1. Sr2Ni3AgGe4 (Pm, no. 6): ML-r²SCAN shear modulus 38.8 GPa
2. BaMoO4 (C2/c, no. 15): ML-r²SCAN bulk modulus 55 GPa